Calculated results with some random noise added

When calcium at an aluminum site paired with calcium at an aluminum site in wurtzite AlN is calculated with approximate HSE06, the distance of the +2/+1 level below the conduction band is 5.44 eV.

We ran approximate HSE06 on the Cl_O-Fe_Ga pair in beta-Ga2O3 (C2/m) and found that its +1/0 transition level relative to the CBM (downward) is 1.35 eV.